Estimated by a model fitted to DFT

Task: estimate the surrogate HSE06 result for lithium replacing aluminum adjacent to an aluminum monovacancy in alpha-aluminum oxide.
Answer: binding energy (n-type limit, EF = Ec, energy released on pairing) -1.96 eV